# Values estimated by a neural network for real and hypothetical materials

Ca6MnN5 (Pc, #7) by ML-r²SCAN => heat of formation -1.0 eV atom⁻¹